Rough figures, taken from calculations and perturbed at random.

Entry for a complex of a Mg substitutional on Zr and a Sc substitutional on Zr in baddeleyite (ZrO2): approximate r²SCAN pairing energy for Mg_Zr′′ + Sc_Zr′ ⇌ (Mg_Zr-Sc_Zr)′′′ (energy released on pairing) = -0.48 eV.
Checked the approximate r²SCAN upper limit of the migration energy for three-dimensional diffusion for Ti migration by the interstitial mechanism in HfO2 (P21/c, monoclinic, charge +2) (remark: If the spin changes on the way, to 2 unpaired electrons, the barrier in r2SCAN could be as low as 2.66 eV; If the spin changes on the way, to 2 unpaired electrons, the barrier in HSE06 could be as low as 2.61 eV) and got about 3.00 eV.
The table lists the approximate r²SCAN metastable double acceptor level (-1/-2) above Ev for a complex of a Ba substitutional on Hf and a N substitutional on O in m-HfO2 as about 2.17 eV.
The approximate HSE06 acceptor ionization energy (0/-1) for a complex of a substitutional B impurity and a substitutional N impurity in Ge is 0.38 eV.
The approximate HSE06 value of the double donor level (+2/+1) above Ev for a complex of a Mg substitutional on Si and a Li interstitial in low quartz (SiO2) (remark: the host may rearrange around Mg_Si–Li_i(+2)) is about 0.27 eV.
In the approximate r²SCAN (VASP, on a learned potential's structure, cutoff ev: 450, grain ang: 14, mesh ang: 32, relaxed ang: 10, semicore: True) description of a 2-fold supercell of the Σ5(310) boundary in Mo with C segregated interstitially at positions 1 and 2, the GB segregation energy E_seg per defect is -2.06 eV.
For tetragonal BaO2(001) deposited on tetragonal Cu2CdSnS4(001), approximate r²SCAN+rVV10 with HSE06 band edges gives the electron barrier from Cu2CdSnS4 into BaO2 as about 2.07 eV.
In this work, the energy at the substitutional site in the third Si atomic layer relative to the main interface site for the Si0.75Ge0.25/Si(001) heterostructure with an interfacial Ge or Si atom replaced by Tl (incorporated dose: 1.69x10^14 at/cm2) (remark: the alloy is an ordered stand-in) at the approximate r²SCAN level is about 0.07 eV.
Approximate HSE06 predicts the ΔE for impurity transfer (bulk Si → bulk Si0.75Ge0.25) for the Si0.75Ge0.25/Si(110) heterostructure with an interfacial Ge or Si atom replaced by Sn (incorporated dose: 1.19x10^14 at/cm2) (remark: the alloy is an ordered stand-in) to be 0.05 eV.
